# Output of a DFT surrogate for materials that may not exist (not simulated directly)

We ran ML-r2SCAN+rVV10 on trigonal CaRbSbBr6 (P312) and found that its electron eff. mass (ab plane) is 1.60 m0.